Neural-network predictions for known or invented materials (not first-principles results)

## Pd(001) on InTaO4(010) (wolframite structure)
ML-r2SCAN+rVV10 with HSE06 band edges results
electron Schottky barrier: 2.33 eV

## OsPd2Ag3P3 [Pnma], (1 2 0) surface
ML-r2SCAN+rVV10 results
work function: 4.91 eV

## In0.25Ga0.75P/Si0.75Ge0.25 heterostructure grown on GaAs(001)
ML-HSE06+SOC results
remark: this method failed a lab check
VBO (first layer − the second layer): -0.38 eV

## Pd3Zn12Y7Sr [P63mc]
ML-DFT-r2SCAN results
compression modulus: 74 GPa

## V7RuCa12O32 [P1], (0 0 1) surface
ML-DFT-r2SCAN results
surface formation energy: 0.76 J m⁻²

## BiCsO2 [P41], (1 0 0) surface, from the bulk band edges
ML-DFT-r2SCAN results
IP: 4.39 eV

## Pt2Sc2Se7 [Fd-3m]
ML-DFT-r2SCAN results
CBM effective mass: 0.45 m0

## Au3K2Te3 [Fdd2], (1 1 0) surface
ML-DFT-PBEsol results
work function: 4.24 eV